Approximate values: calculated results with some random noise added.

For a complex of an Al atom occupying a Si lattice site and a La atom occupying a Hf lattice site (AlSi–LaHf) in hafnon (hafnium(IV) silicate) (remark: Al_Si–La_Hf can rearrange into a lower defect), the approximate r2SCAN meta-GGA E(+1/0) - E<sub>VBM</sub> is about -0.16 eV.
We report the approximate HSE06 hybrid DFT E(+1/0) - E<sub>VBM</sub> for a complex of a substitutional Al atom and the Ni interstitial (Al<sub>Si</sub>–Ni<sub>i</sub>) in c-elemental silicon (remark: at or just beyond a band edge in HSE06) as 0.1 eV.
We consider As on Si's site next to a vacancy of O in alpha-quartz SiO2 (P3221) (remark: As_Si–v_O(+3) may not be converged; the host may rearrange around As_Si–v_O(+2); As_Si–v_O(+2) may not be converged; at or just beyond a band edge in HSE06), for which the approximate PBE0 E(+3/+2) - E<sub>VBM</sub> is about 0.2 eV.
The short answer is that the approximate HSE06 hybrid DFT E(+1/0) - E<sub>VBM</sub> for a complex of a Ge atom occupying an Al lattice site and a Li atom occupying an Al lattice site (GeAl–LiAl) in w-aluminium nitride is about 0.7 eV.
The E(+5/-1) - E<sub>VBM</sub> obtained with approximate r2SCAN meta-GGA for C on O's site next to F on O's site in monoclinic ZrO2 (P21/c) is about 1.88 eV.
With exchange and correlation described by approximate PBE0, the E(+3/+2) - E<sub>VBM</sub> for Sc on Mg's site next to a vacancy of O in MgO (Fm-3m) is about 2.33 eV.
Note that the approximate PBE0 E(+3/+2) - E<sub>VBM</sub> for a complex of a C atom occupying an O lattice site and the Na interstitial (C<sub>O</sub>–Na<sub>i</sub>) in alpha-quartz silicon(IV) oxide (remark: C_O–Na_i(+3) may not be converged; C_O–Na_i(+2) may not be converged; the host may rearrange around C_O–Na_i(+3)) is 1.54 eV.
With the approximate HSE06 hybrid DFT functional, the E(0/-2) - E<sub>VBM</sub> for a complex of a Ca atom occupying an Al lattice site and a Li atom occupying an Al lattice site (CaAl–LiAl) in wurtzite aluminium nitride (P6<sub>3</sub>mc, hexagonal) works out to 1.43 eV.
According to approximate HSE06 hybrid DFT, the E(+4/+2) - E<sub>VBM</sub> for a N atom occupying an O lattice site (NO) in zircon-type ZrSiO<sub>4</sub> (remark: the host may rearrange around N_O(+4)) equals about 1.02 eV.
The approximate r2SCAN meta-GGA prediction for the E(+1/0) - E<sub>VBM</sub> of a complex of a Fe atom occupying a Ga lattice site and the Be interstitial (Fe<sub>Ga</sub>–Be<sub>i</sub>) in wurtzite gallium mononitride is 2.4 eV.
Within approximate PBE0, the E(+3/+2) - E<sub>VBM</sub> for a complex of a Si atom occupying a Hf lattice site and a W atom occupying a Hf lattice site (SiHf–WHf) in m-hafnium(IV) oxide comes to 0.44 eV.
The predicted E(-1/-2) - E<sub>VBM</sub> for a N vacancy (VN) in wurtzite aluminium nitride (P6<sub>3</sub>mc, hexagonal), using approximate r2SCAN meta-GGA, is about 5.2 eV.
The predicted E(-1/-2) - E<sub>VBM</sub> for a complex of a Mg atom occupying a Si lattice site and a C vacancy (MgSi–VC) in 4H-carborundum, using approximate HSE06 hybrid DFT, is 3.11 eV.
According to approximate PBE0, the E(+2/+1) - E<sub>VBM</sub> for a complex of an Y atom occupying a Hf lattice site and an Y atom occupying a Hf lattice site (YHf–YHf) in ferroelectric orthorhombic hafnium(IV) oxide (remark: the host may rearrange around Y_Hf–Y_Hf(+2); the host may rearrange around Y_Hf–Y_Hf(+1)) equals 0.20 eV.
